Rough figures, taken from calculations and perturbed at random

At the approximate HSE06 level, a complex of fluorine substituting for oxygen and a hafnium vacancy in monoclinic HfO2 in P21/c (remark: the host may rearrange around F_O–v_Hf(+2); a lower state of F_O–v_Hf(+2) may be missing; v_Hf(+1) can rearrange into a lower defect; the host may rearrange around v_Hf(+1); a lower state of v_Hf(+1) may be missing) shows a binding energy (positive if they attract) (F_O(+1) + v_Hf(+1) → F_O–v_Hf(+2)) of -0.18 eV.
At the approximate HSE06 level, the S_N-H_i complex in wurtzite GaN in P63mc shows a binding energy (positive if they attract) (S_N(+1) + H_i(-1) → S_N–H_i(0)) of 0.85 eV.